The numbers that follow are not calculations or measurements: all are machine-learned estimates of what the specified method would give. Some random noise has been added.

Within estimated r2SCAN+rVV10, the relaxed film-substrate work of separation for an interface holding N at an areal density of 12.4 nm^-2 between TiN(001) and rutile-type OsO2(110) (remark: this method has passed no lab check, and failed one on pairs that react) comes to 0.4 J/m².
With exchange and correlation described by estimated HSE06, the binding energy (neutral pair relative to its separate neutral parts, positive if bound) for the nearest-neighbour configuration of Y on the Ge sublattice and a single Br atom replacing Ge in germanium is 3.5 eV.
With estimated HSE06, the binding energy (cost of moving the two defects far apart, all species neutral) for substitutional Bi on the Ga site directly beside the Mn interstitial in wurtzite GaN is 0.6 eV.
Property: neutral binding energy (referenced to the two isolated neutral defects, positive if pairing is favoured); system: the 1NN complex of one O atom in an interstitial position with La at a site normally held by Ge in SiGe, ordered as zinc blende (the real alloy is random); estimated HSE06 value: about 1.9 eV.
Checked the estimated HSE06 defect-pair binding energy for a single Cu atom replacing Si and an interstitial Cr atom in adjacent positions in the SiGe, ordered as zinc blende (the real alloy is random) lattice (remark: all defects neutral) and got 1.91 eV.
If you need the neutral-pair binding energy for SiGe, ordered as zinc blende (the real alloy is random) containing the Sb_Si substitutional defect and a single Cr atom replacing Ge as nearest neighbours, estimated HSE06 gives 1.3 eV.
Property: defect-pair binding energy; system: the W_Zn substitutional defect directly beside an interstitial Au atom in InGaZnO4 (P2/m) (remark: all defects neutral); estimated HSE06 value: 2.19 eV.
Entry for an extra Ag atom between lattice sites as a nearest neighbour of a single Nb atom replacing Ge in SiGe, ordered as zinc blende (the real alloy is random): estimated HSE06 binding energy (neutral pair relative to its separate neutral parts, positive if bound) = 2.2 eV.
Within estimated HSE06, the pair binding energy for the nearest-neighbour configuration of an interstitial W atom and an interstitial Ti atom in β-Ga2O3 (remark: all defects neutral) comes to about -0.1 eV.
The entry for the As-on-P substitution immediately neighbouring a single Hf interstitial in zinc-blende GaP records the estimated HSE06 neutral complex binding energy as 0.35 eV.
For interstitial Ru sitting between the K film and the Si(111) surface (remark: an idealized interface), the solute segregation energy (energy with the dopant at its preferred interface site less that with it in the semiconductor) expected from estimated r2SCAN is about -1.0 eV.
For a monovacancy with two Al substituted in its first shell in germanium, the total association energy (energy released when the vacancy and all dopants come together, all species neutral) at the estimated HSE06 level of theory is 1.2 eV.
Estimated relaxed adhesion energy (work per area to split the interface, minimized over which surface keeps the impurity) for the Ru(0001)/MgGa2O4(001) (spinel structure) interface after the addition of F at 10.8 atoms per nm² (remark: this method failed a lab check: a work of adhesion's change between two substrates) (estimated r2SCAN+rVV10): 0.6 J/m².
For substitutional N on the O site in the first coordination shell of Zn at an interstitial site in BeO (P63mc), estimated HSE06 gives the binding energy (separated minus paired, all defects neutral) as about 6.4 eV.
For an extra O atom between lattice sites at the amorphous Ga2O3/Si3Ge(001) interface (remark: an idealized interface; a learned potential made the glass), the estimated r2SCAN interface segregation energy is -1.0 eV.
